Rough figures, taken from calculations and perturbed at random

N vacancy in wurtzite AlN (P63mc) was studied in approximate HSE06, where its ε(-1/-2) above the valence band maximum equals 5.48 eV.

Within approximate HSE06, Ga occupying one As site immediately neighbouring the O_As substitutional defect in zinc-blende GaAs (remark: the host may rearrange around Ga_As–O_As(-3); at or just beyond a band edge in HSE06) is found to have a ε(-1/-3) above the valence band maximum of 1.74 eV.

Within approximate HSE06, a nearest-neighbor pair of an O_i interstitial and an O interstitial in monoclinic HfO2 (remark: O_i–O_i(0) is lower with its parts further apart) is found to have a transition level above valence band (+1/0) of 0.73 eV.

Within approximate HSE06, a F_i interstitial beside Cd at a Ga site in wurtzite GaN (P63mc) (remark: Cd_Ga–F_i can rearrange into a lower defect) is found to have a location of ε(-1/-2) above the valence band edge of 1.16 eV.

Within approximate HSE06, substitutional B on the Si sublattice in 4H-SiC (P63mc) is found to have a thermodynamic charge transition level (0/-1) from the valence band of -0.15 eV.

Within approximate HSE06, silicon substituting for gallium next to titanium replacing a gallium atom in beta-Ga2O3 is found to have a transition level above valence band (+2/+1) of 3.52 eV.

Substitutional fluorine on the oxygen sublattice in θ-Al2O3 (C2/m) was studied in approximate HSE06, where its E(+1/-1) − E_VBM equals 6.35 eV.

Within approximate HSE06, the Mg_Ga-O_P pair in zinc-blende GaP is found to have a transition level above valence band (0/-1) of 1.46 eV.

A nearest-neighbor pair of a H atom at an interstitial site and S on the C site in diamond (C) was studied in approximate HSE06, where its transition level for +1/0 relative to the VBM equals 4.1 eV.